Formula  Method  Result
BaSnO3(110) (Pm-3m) covered by CaMoO4(101) (I4_1/a)  ML-r2SCAN+rVV10 with HSE06 band edges  conduction-band offset (CaMoO4 minus BaSnO3) 1.7 eV
MgBr2(0001) (P-3m1) covered by TlCl(110) (Pm-3m)  ML-r2SCAN+rVV10 with HSE06 band edges  conduction-band offset (TlCl minus MgBr2) -1.1 eV